Surrogate-model predictions

anatase TiO2, Ni atom at an interstitial site, q = +4 / surrogate r2SCAN / migration barrier: 1.15 eV